# Estimates from a network trained on simulations for known or invented materials (not first-principles results)

ML-DD-RSH-CAM predicts that Zr on Y's site in BaYF5 [C2/c] (remark: further charges may be stable) has a trap level E_t − E_v (+/0) of 8.88 eV.
ML-r²SCAN+rVV10 with HSE06 band edges predicts that Ga_Ca in Ag1 As1 Ca1 Ga2 Se4 [C2/c, monoclinic] (remark: further charges may be stable) has a trap level E_t − E_v (+/0) of 0.39 eV.
ML-r²SCAN with HSE06 band edges gives vanadium substituting for Y in Ag1 F6 Mg1 Y1 [P42nm, tetragonal] (remark: further charges may be stable) a trap level E_t − E_v (+/0) of 1.66 eV.
ML-r²SCAN with HSE06 band edges gives Nb_Ta in O4 Ta1 Tb1 [C2/c, monoclinic] (remark: further charges may be stable; 4f levels left out) a trap level E_t − E_v (+/0) of 1.05 eV.
ML-HSE06 predicts that F on Se's site in TlPt2Se3 [P-3m1] (remark: further charges may be stable) has a trap level E_t − E_v (+/0) of 0.36 eV.
ML-r²SCAN with HSE06 band edges predicts that N_O in O3 Si1 Sr1 [P-1, triclinic] (remark: further charges may be stable) has a trap level E_t − E_v (+/0) of 0.92 eV.
ML-r²SCAN with HSE06 band edges predicts that Si on N's site in Ba2ZnN2 [I4/mmm] (remark: further charges may be stable) has a trap level E_t − E_v (+/0) of 0.69 eV.
ML-r²SCAN+rVV10 with HSE06 band edges predicts that H vacancy in PbBr2·6H2O [P321] (remark: further charges may be stable) has a trap level E_t − E_v (+/0) of 0.90 eV.
ML-r²SCAN with HSE06 band edges gives In on Y's site in YOF [P4/nmm] (remark: further charges may be stable) a trap level E_t − E_v (+/0) of 0.94 eV.
ML-DD-RSH-CAM gives O vacancy in In2Ga4O9 [P-1] (remark: further charges may be stable) a trap level E_t − E_v (+/0) of 4.12 eV.
ML-HSE06 gives Nb_Zr in Hf7 O16 Zr1 [P1, triclinic] (remark: further charges may be stable) a trap level E_t − E_v (+/0) of 3.61 eV.
ML-HSE06 predicts that Br_O in B2 Ba2 O6 Sr1 [C2/m, monoclinic] (remark: further charges may be stable) has a trap level E_t − E_v (+/0) of 4.35 eV.
ML-r²SCAN with HSE06 band edges predicts that interstitial Zn in Na2ZnH4 [Im-3] (remark: further charges may be stable) has a trap level E_t − E_v (+/0) of 2.61 eV.
ML-HSE06 gives N_O in Ag3 B1 O3 [R-3c, rhombohedral] (remark: further charges may be stable) a trap level E_t − E_v (+/0) of 0.08 eV.
ML-r²SCAN+rVV10 with HSE06 band edges gives Se on Hg's site in Hg4CdSe5 [I-4] (remark: further charges may be stable) a trap level E_t − E_v (+/0) of 0.12 eV.
ML-r²SCAN+rVV10 with HSE06 band edges gives Cu_i in Cu1 In1 Te2 [I-42d, tetragonal] (remark: further charges may be stable) a trap level E_t − E_v (+/0) of 1.00 eV.
ML-HSE06 gives F_O in In3 O5 [P-1, triclinic] (remark: further charges may be stable) a trap level E_t − E_v (+/0) of 2.17 eV.
ML-DD-RSH-CAM predicts that F_Se in Ge4 Se9 [Pca21, orthorhombic] (remark: further charges may be stable) has a trap level E_t − E_v (+/0) of 1.45 eV.
ML-HSE06 gives Se_Zn in Mg4 Se5 Zn1 [Cmc21, orthorhombic] (remark: further charges may be stable) a trap level E_t − E_v (+/0) of 0.82 eV.
ML-HSE06 gives Se_P in Al1 P1 Si1 [P3m1, trigonal] (remark: further charges may be stable) a trap level E_t − E_v (+/0) of 1.63 eV.
ML-DD-RSH-CAM gives Ni on Mg's site in AgMg2InSe4 [I-42m] (remark: further charges may be stable) a trap level E_t − E_v (+/0) of 0.69 eV.
ML-r²SCAN+rVV10 with HSE06 band edges gives C_H in CuC3H6S3I [P-1, triclinic] (remark: further charges may be stable) a trap level E_t − E_v (+/0) of 0.50 eV.
ML-r²SCAN with HSE06 band edges gives Al on Mg's site in NaMgN [P21/c] (remark: further charges may be stable) a trap level E_t − E_v (+/0) of 2.27 eV.
ML-DD-RSH-CAM predicts that H_i in As2 Pt1 Si3 [P1, triclinic] (remark: further charges may be stable) has a trap level E_t − E_v (+/0) of 0.62 eV.
ML-r²SCAN+rVV10 with HSE06 band edges predicts that Sb_i in Al2 Ga1 Sb3 [Cc, monoclinic] (remark: further charges may be stable) has a trap level E_t − E_v (+/0) of 0.40 eV.
ML-r²SCAN with HSE06 band edges predicts that O_i in Ga1 Na1 O2 [R-3m, rhombohedral] (remark: further charges may be stable) has a trap level E_t − E_v (+/0) of 1.23 eV.
ML-r²SCAN with HSE06 band edges gives Er_Sr in Ba3 O7 Sr4 [Immm, orthorhombic] (remark: further charges may be stable; 4f levels left out) a trap level E_t − E_v (+/0) of 3.85 eV.
ML-DD-RSH-CAM predicts that B_C in antifluorite Mg2C (remark: further charges may be stable) has a trap level E_t − E_v (+/0) of 0.38 eV.
ML-HSE06 predicts that Gd_Mg in Cd4 Mg1 Se5 [I-4, tetragonal] (remark: further charges may be stable; 4f levels left out) has a trap level E_t − E_v (+/0) of 1.96 eV.
ML-r²SCAN with HSE06 band edges predicts that S vacancy in SrY2Ge3S10 [Pnma] (remark: further charges may be stable) has a trap level E_t − E_v (+/0) of 0.96 eV.
ML-HSE06 predicts that H_i in Cu1 In1 S2 [P-4m2, tetragonal] (remark: further charges may be stable) has a trap level E_t − E_v (+/0) of 1.12 eV.
ML-HSE06 gives Sb_Sn in Sn1 Sr2 [Pnma, orthorhombic] (remark: further charges may be stable) a trap level E_t − E_v (+/0) of 0.57 eV.